Formula  Method  Electron injection barrier [eV]
Ni(001)/NaTaO3(120) stack  ML-r2SCAN+rVV10 with HSE06 band edges  0.36
Sb(0001) on AlPO4(10−12) (berlinite structure)  ML-r2SCAN+rVV10 with HSE06 band edges  2.64
CoAl(110)/anatase-structured TiO2(001) stack  ML-r2SCAN+rVV10 with HSE06 band edges  0.17
Cd(0001)/InTaO4(010) stack  ML-r2SCAN+rVV10 with HSE06 band edges  1.85
NiAl(110)/CaSnO3(001) stack  ML-r2SCAN+rVV10 with HSE06 band edges  0.45
K(110)/LiTaO3(11−20) stack  ML-r2SCAN+rVV10 with HSE06 band edges  0.32
Ni(001) on V2O5(001) (shcherbinaite structure)  ML-r2SCAN+rVV10 with HSE06 band edges  0.47
Os(0001) on KTaO3(110) (cubic perovskite structure)  ML-r2SCAN+rVV10 with HSE06 band edges  0.00
Rh(111)/LaOBr(001) stack  ML-r2SCAN+rVV10 with HSE06 band edges  1.69
Be(0001)/MgWO4(−111) stack  ML-r2SCAN+rVV10 with HSE06 band edges  0.81
Al3Sc(111)/ZnO(11−20) stack  ML-r2SCAN+rVV10 with HSE06 band edges  -0.28
Ag(111)/Si-terminated La2SiO5(010) stack  ML-r2SCAN+rVV10 with HSE06 band edges  2.43
Co(0001)/LaOBr(001) stack  ML-r2SCAN+rVV10 with HSE06 band edges  1.42
NiAl(110)/BaO-terminated BaTiO3(001) stack  ML-r2SCAN+rVV10 with HSE06 band edges  0.48
Cu3Au(111) on LiYF4(112) (scheelite structure)  ML-r2SCAN+rVV10 with HSE06 band edges  4.36
Rh(111)/Sr2TiO4(001) stack  ML-r2SCAN+rVV10 with HSE06 band edges  1.08